Estimated by a model fitted to DFT

Task: estimate the surrogate r2SCAN+rVV10 result for Fe(110)/Al-terminated V2AlC(0001) (211 MAX type) (remark: this method has passed no lab check, and failed one on pairs that react).
Answer: work of separation 4.1 J/m2

Task: estimate the surrogate r2SCAN+rVV10 result for cubic Y2C3(110) covered by cubic Nb(110).
Answer: work of separation 3.1 J/m2

Q: What does surrogate r2SCAN+rVV10 give for Fd-3m ZrW2(111) on Fm-3m Cu(110)?
A: The work of separation is 4.1 J/m2.

Q: What does surrogate r2SCAN+rVV10 give for cubic BN(100) covered by orthorhombic SrNbO3(101) (remark: this method failed a lab check: work of separation)?
A: The work of separation is 2.4 J/m2.

Q: What does surrogate r2SCAN+rVV10 give for C2/m TaAs2(10-1) on P42/mnm TaO2(100)?
A: The work of separation is 0.7 J/m2.

Task: estimate the surrogate r2SCAN+rVV10 result for tetragonal In(001) covered by cubic Nb3Al2C(100).
Answer: work of separation 2.4 J/m2

Q: What does surrogate r2SCAN+rVV10 give for tetragonal TiSb2(101) covered by tetragonal FePt(001)?
A: The work of separation is 3.6 J/m2.

Q: What does surrogate r2SCAN+rVV10 give for hexagonal ZnS(0001)A covered by cubic Nb3Te(111) (remark: this method failed a lab check: work of separation)?
A: The work of separation is 2.4 J/m2.

Q: What does surrogate r2SCAN+rVV10 give for Pnma PtGe(001) on Pm-3m YZn(100)?
A: The work of separation is 3.3 J/m2.

Task: estimate the surrogate r2SCAN+rVV10 result for tetragonal TiGa3(001) covered by cubic Co2MnSi(110).
Answer: work of separation 3.7 J/m2

Q: What does surrogate r2SCAN+rVV10 give for hexagonal Ti(0001) covered by hexagonal Be(10-11)?
A: The work of separation is 4.1 J/m2.

Task: estimate the surrogate r2SCAN+rVV10 result for tetragonal Cu2CdSnS4(001) covered by tetragonal Y2BiO2(001) (remark: this method failed a lab check: work of separation).
Answer: work of separation 2.5 J/m2

Q: What does surrogate r2SCAN+rVV10 give for cubic NdCd(110) covered by orthorhombic Co2Si(100)?
A: The work of separation is 3.7 J/m2.

Q: What does surrogate r2SCAN+rVV10 give for tetragonal Nb4O5(100) covered by hexagonal Nd(0001)?
A: The work of separation is 3 J/m2.

Q: What does surrogate r2SCAN+rVV10 give for Fm-3m Ag(110) on I4/mmm Sr4P2O(001) (remark: this method failed a lab check: work of separation)?
A: The work of separation is 1.1 J/m2.

Q: What does surrogate r2SCAN+rVV10 give for I4/mcm Nb5Ge3(211) on P-3m1 NiTe2(0001)?
A: The work of separation is 2 J/m2.

Q: What does surrogate r2SCAN+rVV10 give for Au(111) on Al-ended AlB2(0001) (aluminium diboride structure) (remark: this method has passed no lab check, and failed one on pairs that react)?
A: The work of separation is 3.1 J/m2.

Q: What does surrogate r2SCAN+rVV10 give for K(110) on HfSiO4(101) (zircon structure) (remark: this method failed a lab check: a work of adhesion's change between two substrates)?
A: The work of separation is 0.9 J/m2.

Task: estimate the surrogate r2SCAN+rVV10 result for cubic MgRh2O4(110) covered by tetragonal NbPd3(101) (remark: this method failed a lab check: work of separation).
Answer: work of separation 4.7 J/m2

Q: What does surrogate r2SCAN+rVV10 give for P63/mmc TaS2(0001) on Fm-3m SnTe(111) (remark: this method failed a lab check: work of separation)?
A: The work of separation is 0.6 J/m2.

Q: What does surrogate r2SCAN+rVV10 give for cubic LaMg3(100) covered by tetragonal Hf2Si(101)?
A: The work of separation is 2.4 J/m2.

Task: estimate the surrogate r2SCAN+rVV10 result for Pm-3m TaIr3(111) on P21 Te2O5(001) (remark: this method failed a lab check: work of separation).
Answer: work of separation 2 J/m2

Q: What does surrogate r2SCAN+rVV10 give for cubic Sc3InN(100) covered by cubic LaNi2(111)?
A: The work of separation is 2.1 J/m2.

Q: What does surrogate r2SCAN+rVV10 give for I-42d CuAlS2(110) on Fm-3m CaF2(110)?
A: The work of separation is 1 J/m2.

Task: estimate the surrogate r2SCAN+rVV10 result for cubic Sc4C3(110) covered by cubic TiPtGe(110).
Answer: work of separation 2.9 J/m2

Task: estimate the surrogate r2SCAN+rVV10 result for Fm-3m AcH2(111) on P213 PtAl(100).
Answer: work of separation 2.1 J/m2

Task: estimate the surrogate r2SCAN+rVV10 result for rhombohedral CrBr3(0001) covered by monoclinic Co2Al9(101) (remark: this method failed a lab check: work of separation).
Answer: work of separation 0.4 J/m2

Q: What does surrogate r2SCAN+rVV10 give for rhombohedral RbYS2(0001) covered by trigonal Ta2C(0001) (remark: this method failed a lab check: work of separation)?
A: The work of separation is 0.3 J/m2.

Task: estimate the surrogate r2SCAN+rVV10 result for P63/mmc Cd(0001) on P63/mmc NiSb(10-11).
Answer: work of separation 1.7 J/m2

Q: What does surrogate r2SCAN+rVV10 give for rhombohedral LaAlO3(10-11) covered by hexagonal Ta5N6(0001) (remark: this method failed a lab check: work of separation)?
A: The work of separation is 2.8 J/m2.

Q: What does surrogate r2SCAN+rVV10 give for cubic NiSi2(111) covered by orthorhombic PtGe2(101)?
A: The work of separation is 2.1 J/m2.

Task: estimate the surrogate r2SCAN+rVV10 result for cubic ZrO2(111) covered by hexagonal Ru(0001) (remark: this method failed a lab check: work of separation).
Answer: work of separation 1.5 J/m2